Source of all values: a machine-learned model estimating the named method's output, not calculations or measurements. Some random noise has been added.

For a system consisting of an interface holding S at 6.6 atoms per nm² between Nb(110) and SrO-terminated cubic perovskite-structured SrTiO3(001) (remark: not checked against measurements), the ML-predicted r2SCAN work of separation after relaxation is 0.5 J/m2.
The ML-predicted HSE06 pairing energy for neutral defects (> 0 is attractive) for S at the O position paired with Nb at an interstitial site in alpha-quartz SiO2 (P3221) is 0.9 eV.
We consider Re on Hf's site next to interstitial H in monoclinic HfO2 (P21/c), for which the ML-predicted HSE06 pairing energy for neutral defects (isolated defects minus complex) is 4.7 eV.
The short answer is that the ML-predicted r2SCAN segregation energy (energy change on moving the dopant from inside the semiconductor to its most stable interface site) for N on a host lattice site at an interface site in the TiCu (relaxed from COD 1524654)/Si(100) stack (remark: an idealized interface) is -2.71 eV.
If you need the association energy (neutral defects, > 0 is attractive) for interstitial Co next to interstitial Nb in wurtzite ZnO (P63mc), ML-predicted HSE06 gives 2.11 eV.
ML-predicted r2SCAN predicts the interfacial work of separation (both surfaces relaxed, impurity retained by the one that binds it more strongly) for a layer of Os(0001) on a substrate of fluorite-structured PbF2(110) with S at 4.1 atoms per nm² sandwiched between them (remark: not checked against measurements) to be about 0.10 J/m2.
For a pair made of a Si-site vacancy and an interstitial Na atom in zinc blende Si0.5Ge0.5 (compositionally ordered alloy), the ML-predicted HSE06 E_bind for neutral pair from neutral constituents (positive = bound) is about 1.67 eV.
Our ML-predicted r2SCAN estimate of the segregation energy (dopant energy at the best interface site minus that inside the semiconductor) for the Cl interstitial in the interfacial region of Y0.8Al0.2O1.5/Si(100) (remark: an idealized interface; a learned potential made the glass) is -5.59 eV.
Note on the Os(0001)/CrB-structured VB(111) interface with 1/4 ML of F (remark: not checked against measurements): relaxed adhesion energy (work per area to split the interface, minimized over which surface keeps the impurity) with ML-predicted r2SCAN is about 2.28 J/m2.
Applied to a Pt_i-Mg_Si pair in 4H-SiC (P63mc), ML-predicted HSE06 gives the E_bind (positive if bound) for neutral pair from neutral constituents as 3.50 eV.
In this work, the Eb (energy released on pairing) for neutral pair from neutral constituents for a B-site vacancy next to Ag substituting for B (V_B–Ag_B) in c-BN at the ML-predicted HSE06 level is about 1.7 eV.
Note on an interface holding 1.4e15 B atoms per square centimetre between Rh(001) and fluorite-structured ThO2(111) (remark: not checked against measurements): relaxed separation work (lower of the values for leaving the impurity on the film or on the substrate) with ML-predicted r2SCAN is 1.18 J/m2.
As for a layer of Sn(100) on a substrate of Ga2O3(100) (β-gallia type) with 4.9 atoms of C per square nanometre sandwiched between them (remark: this method failed a lab check: a work of adhesion's change between two substrates), the work of separation after relaxation with ML-predicted r2SCAN+rVV10 comes out at about 0.6 J/m2.
The ML-predicted r2SCAN prediction for the interfacial dopant segregation energy of one Mo atom in an interstitial position located at the Si(110)/Ni3Ge (Cu3Au type) boundary (remark: an idealized interface) is -2.2 eV.
Question: For Bi at a site normally held by Si at the interface between Re and SiGe(100) (remark: an idealized interface), what is the segregation energy (dopant energy at the best interface site minus that inside the semiconductor) in ML-predicted r2SCAN? Answer: about -0.6 eV.
